Al at the Ge position in orthorhombic strontium orthogermanate (Sr2GeO4) [Fddd, no. 70] was studied in ML-r2SCAN with HSE06 band edges (remark: further charges may be stable), where its transition level above valence band (0/-1) equals 1.94 eV.
The (110) facet of orthorhombic Ga2O5Ru [Cmc2_1, no. 36] (from the bulk band edges) was studied in ML-DFT-HSE06, where its ionization energy equals 6.66 eV.
Within ML-r2SCAN+rVV10, the (0001) facet of trigonal As2KMg2Rb [P-3m1, no. 164] is found to have a surface energy of 0.44 J/m².
Li at the Zn position in orthorhombic MgO4Zn3 [Pmn2_1, no. 31] (in the growth that favours it most) was studied in ML-r2SCAN with HSE06 band edges (remark: further charges may be stable), where its formation energy with Fermi level in mid gap equals 0.84 eV.
Within ML-r2SCAN+rVV10, the Ba_In–In_Ba double antisite in monoclinic As4Ba3In2 [C2/c, no. 15] (charge: 0) is found to have an energy to exchange two nearby atoms of 2.67 eV.
Within ML-r2SCAN+U, SrSi4Ta2O12 [P1] is found to have a hole mass of 3.6 m_e.
tetragonal AlBiMgO4 [P4_122, no. 91] was studied in ML-DFT-r2SCAN, where its bulk modulus equals 145 GPa.
Within ML-DFT-r2SCAN, the (010) facet of orthorhombic B6NbV4 [Cmmm, no. 65] is found to have a work function of 4.03 eV.